Estimates, from a fitted model

For each compound: ML-estimated band gap E_g [eV]; ML-estimated atomic volume [Å³]
Er$_{0.99}$Sc$_{0.01}$VO$_4$: 3.76 13.1
BiClSe (Pnma): 1.56 27
K$_2$Si$_3$(GaS$_5$)$_2$: 3.66 24
Pb$_{0.4}$Sn$_{0.6}$S$_{0.92}$: 0.98 25
CsZr$_{0.57}$W$_{1.43}$O$_6$: 3.50 16.0
Ca1.92Mn0.08SiO4: 5.26 13.1
Sr(GaSe$_2$)$_2$: 2.93 27
F$_2$: 6.13 15.2
SrBe$_2$Sb$_2$: 0.75 23
Ti4Zn3SnO12: 3.06 10.8
Al$_{32}$Rh$_6$Se$_{21}$: 1.55 20
Rb$_{0.92}$Cs$_{0.08}$SmTe$_2$: 2.18 38
Rb$_2$PbIBr$_5$: 2.02 37
AgPb3.36Sr0.64ClO4: 2.58 21
Rb$_2$CsBiCl$_6$: 3.30 35
Lu$_{0.41}$VHo$_{0.59}$O$_4$ (I4$_1$/amd): 3.67 13.1
In$_{0.98}$Ga$_{0.02}$As: 0.42 28
Lu(InSe$_2$)$_3$: 1.35 27
Fe2Na3B6O12F: 3.42 10.1
NaGd$_4$As$_3$O$_{12}$: 4.32 13.9
Sn(MgSe$_2$)$_2$ (I$\bar{4}$): 1.85 26
Ba$_4$Bi$_2$Te$_2$Se$_5$ (P4/mbm): 0.90 34
Cs$_{0.9}$Rb$_{0.1}$Br: 6.91 40
Ho$_{0.3}$Dy$_{0.7}$Ni$_{0.92}$Sb: 0.19 21